Estimated by a model fitted to DFT

1. tetragonal WO3(001) with a cubic MgSc2S4(100) overlayer: surrogate r²SCAN+rVV10 ideal work of separation 1.09 J m⁻²
2. trigonal HfSe2(0001) with a cubic NaCl(100) overlayer: surrogate r²SCAN+rVV10 ideal work of separation 0.2 J m⁻²
3. cubic CdTe(110) with an orthorhombic KAs(001) overlayer: surrogate r²SCAN+rVV10 ideal work of separation 0.47 J m⁻²
4. cubic Si(110) with an orthorhombic SrSn(001) overlayer: surrogate r²SCAN+rVV10 (remark: this method failed a lab check: work of separation) ideal work of separation 1.53 J m⁻²
5. Fm-3m PaN(100) on I4/mmm Ca4Sb2O(001): surrogate r²SCAN+rVV10 (remark: this method failed a lab check: work of separation) ideal work of separation 0.89 J m⁻²
6. I4/mmm Pa(110) on P6/mmm ScB2(10-11): surrogate r²SCAN+rVV10 ideal work of separation 3.46 J m⁻²
7. cubic Nb3Te(110) with an orthorhombic ScGe2(010) overlayer: surrogate r²SCAN+rVV10 ideal work of separation 4.42 J m⁻²
8. rhombohedral GaF3(01-12) with a tetragonal HfO2(100) overlayer: surrogate r²SCAN+rVV10 ideal work of separation 0.88 J m⁻²
9. tetragonal Ba2OTe(001) with a trigonal CaSb2O6(10-12) overlayer: surrogate r²SCAN+rVV10 ideal work of separation 1.13 J m⁻²
10. Sc(0001) on WSi2(110) (molybdenum disilicide structure): surrogate r²SCAN+rVV10 (remark: this method has passed no lab check, and failed one on pairs that react) ideal work of separation 3.73 J m⁻²
11. monoclinic NbTe2(20-1) with a hexagonal Zn(0001) overlayer: surrogate r²SCAN+rVV10 ideal work of separation 0.69 J m⁻²
12. HfO2(100) [Pca2_1] with a cubic RuAl(110) overlayer: surrogate r²SCAN+rVV10 (remark: this method failed a lab check: work of separation) ideal work of separation 1.69 J m⁻²